Estimates for ideal, clean interfaces

When P63/mmc Ru(10-11) on Pnnm RuSb2(110) is calculated with ML-estimated r²SCAN+rVV10 (remark: this method failed a lab check: work of separation), the work of separation per unit area is 2.71 J m⁻².

When ZrTe3(001) with a PdCoO2(0001) overlayer is calculated with ML-estimated r²SCAN+rVV10, the work of separation per unit area is 2.47 J m⁻².

We ran ML-estimated r²SCAN+rVV10 on a film of Pb(001) on ZnTiO3(10−14) (remark: this method failed a lab check: a work of adhesion's change between two substrates) and found that its interface separation energy is 0.49 J m⁻².

We ran ML-estimated r²SCAN+rVV10 on cubic La2O3(110) with a Pt2Si(112) overlayer (remark: this method failed a lab check: work of separation) and found that its work of separation per unit area is 1.51 J m⁻².